ML estimates for materials that may not exist (not first-principles results).

With ML-r2SCAN with HSE06 band edges, we obtain for a nitrogen-site vacancy in gallium nitride (GaN) (F-43m, no. 216) (remark: further charges may be stable) a transition level ε(+/0) measured from the VBM of 2.87 eV.